At the ML-HSE06 hybrid DFT level, Sr2PtSi2O8 [Pc] shows a predicted band gap of 3.3 eV. At the ML-r2SCAN+rVV10 with HSE06 band edges level, calcium at the rubidium position in RbPo [Pbam, no. 55] (remark: further charges may be stable) shows an acceptor ionization energy (1-/0) of 1.0 eV. At the ML-r2SCAN+rVV10 with HSE06 band edges level, tetragonal Ni$_3$P (101) on a cubic AlSb (110) substrate (remark: this method failed a lab check) shows a φ$_{Bn}$ of 1.0 eV. At the ML-r2SCAN on a learned potential's paths level, migration of the germanium interstitial in lanthanum platinum germanide LaPtGe [F$\bar{4}$3m, no. 216] (path: the easiest) shows an activation energy for migration of 0.5 eV. At the ML-r2SCAN with HSE06's shift level, amorphous (Al$_2$O$_3$)$_{0.496}$(La$_2$O$_3$)$_{0.185}$(TiO$_2$)$_{0.319}$ (remark: a learned potential made the glass; this method failed a lab check) shows a predicted Tauc gap of 4.6 eV. At the ML-r2SCAN meta-GGA level, MgTi3Mn8 [P3m1] shows a ΔE$_f$ of -0.1 eV atom⁻¹. According to ML-HSE06 + SOC, the Al$_{0.9375}$Ga$_{0.0625}$As$_{0.125}$P$_{0.875}$/GaAs heterojunction on GaAs(110) (remark: this method failed a lab check) has a barrier height for electrons going from Al$_{0.9375}$Ga$_{0.0625}$As$_{0.125}$P$_{0.875}$ to GaAs of 0.1 eV. According to ML-r2SCAN+rVV10 with HSE06 band edges, trigonal BeF$_2$ (10$\bar{1}$0) grown on monoclinic In$_2$Si$_2$O$_7$ (010) has a barrier height for holes going from BeF$_2$ to In$_2$Si$_2$O$_7$ of -2.8 eV. At the ML-r2SCAN with hybrid band edges level, the a-Al$_{0.5}$Ti$_{0.5}$O$_{1.27}$N$_{0.32}$/3C-SiC interface (remark: a learned potential made the glass; this method failed a lab check) shows a ΔE$_c$ (barrier for electrons) of 1.0 eV. According to ML-HSE06 + SOC, the In$_{0.375}$Ga$_{0.625}$As$_{0.8125}$Sb$_{0.1875}$/GaAsSb (87.5% Sb) heterojunction on GaSb(110) (remark: this method failed a lab check) has a barrier height for electrons going from In$_{0.375}$Ga$_{0.625}$As$_{0.8125}$Sb$_{0.1875}$ to GaAs$_{0.125}$Sb$_{0.875}$ of 0.7 eV. According to ML-r2SCAN and HSE06, the sodium copper fluoride NaCuF$_3$ [I4/mcm, no. 140] has a static ε$_r$ of 7. According to ML-r2SCAN meta-GGA, PdW on amorphous Al2O3 with 2 O/nm² between them (remark: a learned potential made the glass; this method failed a lab check) has a WF_eff of 4.7 eV.